Machine-learning estimates for possibly hypothetical materials

ML-r2SCAN+rVV10 run on Sr9Ca3Mg12Ag8 in P1 finished: reflectivity at 550 nm = 72 %
ML-r2SCAN+rVV10 run on amorphous Al₀.₆₈Y₀.₂₄B₀.₀₈OxNy (N/(N+O) = 0.39) (remark: a learned potential made the glass) finished: bond length averaged over all bonds = 1.98 Å
ML-DFT-r2SCAN run on GdBi₂O₄Cl in P4/mmm, no. 123 finished: E_bind of the hole polaron = 153 meV
ML-r2SCAN shifted to the HSE06 gap run on TlRb(CO₃)₂ in C2/c, no. 15 finished: 589 nm absorption coefficient due to k-conserving transitions = 0 per μm